Learned estimates of DFT results for known or invented materials (not simulated directly)

At the ML-DFT-r2SCAN level, a dilute V solute in Ru (space group Pm-3n) shows a solution energy E$_{sol}$ (elemental solute reference) of -0.88 eV.